## MgFeRu2C (P4/mmm)
ML-DFT-r2SCAN results
heat of formation: 0.03 eV/atom

## Ga2PdPtRh6 (I-4)
ML-DFT-r2SCAN results
K0: 234 GPa

## VN(100)–SnO monolayer interface
ML-r²SCAN+rVV10 with HSE06 band edges results
remark: this method failed a lab check
Schottky barrier height for electrons: 1.45 eV

## La3Mg9Ga7Pb4 (Cmcm)
ML-DFT-r2SCAN results
K0: 50.2 GPa

## tetragonal TiAl3(001) on a cubic K2Te(111) substrate
ML-r²SCAN+rVV10 with HSE06 band edges results
remark: this method failed a lab check
Schottky barrier height for electrons: 0.27 eV

## CsZnPO4 (Pna21), Zn on Cs's site, in the growth that favours it most
ML-r²SCAN with HSE06 band edges results
remark: further charges may be stable
midgap formation energy: 1.52 eV

## Pd2Al5 (I4/mmm)
ML-DFT-r2SCAN results
ħω_p: 5.43 eV

## Rb4Cs2BiSb (P3m1)
ML-DFT-HSE06 results
estimated energy gap: 0.49 eV

## Ba2PtThO6 (R-3)
ML-DFT-HSE06 results
remark: without LO-TO splitting
highest-frequency Γ mode without LO–TO splitting: 758 1/cm

## H-terminated diamond(111)–ReSi interface
ML-DFT-r2SCAN results
interfacial energy σ: 1.02 J/m^2

## LaMnAuSn2 (P21/m)
ML-DFT-r2SCAN results
heat of formation: -0.58 eV/atom

## YMgIn (Pnma)
ML-DFT-r2SCAN results
K0: 57 GPa

## (11-22)-oriented S5ZnGa3 surface (P6_3/mcm)
ML-DFT-r2SCAN results
meta-GGA (r2SCAN) adsorption energy for *H: -0.07 eV

## CsKVFe2PO9 (P-1), at 300 kelvin
ML-r²SCAN+U results
lattice thermal conductivity κ_pure of isotopically pure material: 0.98 W m-1 K-1

## La3CN4F (I4_1/a)
ML-DFT-r2SCAN results
static dielectric constant κ: 23.8

## Ru2Ca9 (P21/c)
ML-DFT-r2SCAN results
estimated energy gap: 0.00 eV

## AlAs0.25P0.75/GaAs0.8125P0.1875 on GaAs(001)
ML-HSE06 with spin–orbit coupling results
remark: this method failed a lab check
ΔEc (GaAs0.8125P0.1875 relative to AlAs0.25P0.75): 0.35 eV

## rhombohedral CuRhO2(01-12) on a trigonal GeS2(0001) substrate
ML-r²SCAN+rVV10 with HSE06 band edges results
ΔEv (CuRhO2 relative to GeS2): 0.38 eV

## Sr6CaZr(BO3)6 (R-3), vanadium-for-Zr substitution
ML-r²SCAN with HSE06 band edges results
remark: further charges may be stable
trap level Et − Ev (0/-1): 2.93 eV

## C10H20Bi4O3 (P-1)
ML-r²SCAN+rVV10 results
effective hole mass: 2.57 m_0

## (10-17)-oriented PbTiSe2 surface (R-3m)
ML-DFT-r2SCAN results
surface energy per unit area: 0.32 J/m^2

## ZnSe0.6875Te0.3125/Cd0.875Mg0.125S0.8125Te0.1875 heterojunction (substrate: GaAs(110))
ML-HSE06 with spin–orbit coupling results
remark: this method failed a lab check
ΔEc (Cd0.875Mg0.125S0.8125Te0.1875 relative to ZnSe0.6875Te0.3125): -0.66 eV

## Cd2GeSiAs4 (I-4), Si-on-Ge antisite, at the allowed chemical potentials that minimize its formation energy
ML-r²SCAN with HSE06 band edges results
remark: further charges may be stable
midgap formation energy: -0.01 eV

## tetragonal TiAl3(001) on a cubic ZnSe(110) substrate
ML-r²SCAN+rVV10 with HSE06 band edges results
remark: this method failed a lab check
Schottky barrier height for electrons: 0.53 eV